Machine-learned estimates follow: all values approximate what the named method would give, and none is a calculation or measurement. Some random noise has been added.

Entry for a vacancy on the zinc sublattice complexed with antimony on the zinc site in wurtzite ZnO (P6₃mc): ML-estimated HSE06 binding energy (positive if they attract) (between neutral defects) = 4.37 eV.
We report the ML-estimated HSE06 binding energy E_b (neutral defects, positive if bound) for a vacancy of Mg next to Au on Mg's site in MgO (Fm-3m) as 0.0 eV.
We report the ML-estimated HSE06 Eb (positive means attraction) for neutral pair from neutral constituents for Ru on Cd's site next to interstitial C in zinc-blende CdTe (F-43m) as 3.39 eV.
The ML-estimated HSE06 pair binding strength (energy by which the neutral pair lies below its separate neutral constituents) for an added Li atom on top of the layer paired with a single Sr atom replacing Mo at nearest-neighbour distance in single-layer molybdenum diselenide is about 2.0 eV.
Here the binding energy (positive if they attract) (between neutral defects) for carbon at the selenium position neighboring carbon at the selenium position in cubic ZnSe is given by ML-estimated HSE06 as -0.1 eV.
Modelling a nitrogen–hafnium defect pair (N_S–Hfᵢ) in 2H-MoS₂ (P6₃/mmc) with ML-estimated HSE06, one finds that the Eb (energy released on pairing) for neutral defects is about 2.74 eV.
We consider the P–Te complex (P_O–Te_O) in B4 ZnO, for which the ML-estimated HSE06 E_b (neutral defects, energy cost of separating the pair) is 0.2 eV.
The value we adopt for the ML-estimated HSE06 binding energy (positive if they attract) (between neutral defects) of the Cu_i-Pt_Zn complex in wurtzite zinc monoxide is 2.46 eV.
Q: What is the ML-estimated HSE06 E_bind (neutral pair from neutral constituents, positive = bound) for P on O's site next to Ti on Ge's site in alpha-quartz GeO2 (P3121)? A: -1.03 eV.
[ML-estimated HSE06] The association energy (energy released on pairing, with all species neutral) for the defect formed when an empty Se lattice site captures a single Na adatom in single-layer molybdenum diselenide is 1.8 eV.
For the Hf(Ga)–Li(Ga) center in 3C-GaP, we find the ML-estimated HSE06 E_bind for neutral defects (> 0 is attractive) to be 2.3 eV.
